Neural-network predictions for known or invented materials

When Rb6CdF8 in #225 is calculated with ML-DFT-r2SCAN, the predicted energy band gap is 5.16 eV.
When Ba20Ru11CrO48 in #6 is calculated with ML-DFT-r2SCAN, the formation energy from the elements is -2.29 eV/atom.